ML estimates for known or invented materials (not first-principles results)

Within ML-r2SCAN+rVV10, amorphous Hf78Sc18Si4 oxynitride with 30% N (remark: a learned potential made the glass) is found to have a density of 8.69 g/cm³.
La34.8B5.2O60 glass was studied in ML-r2SCAN+rVV10 (remark: a learned potential made the glass), where its density equals 6.00 g/cm³.
Si21.4Bi10.7La3.6O64.3 glass was studied in ML-r2SCAN+rVV10 (remark: a learned potential made the glass), where its density equals 4.85 g/cm³.
amorphous As49Ge15S20Te16 was studied in ML-r2SCAN+rVV10 (remark: a learned potential made the glass), where its density equals 4.46 g/cm³.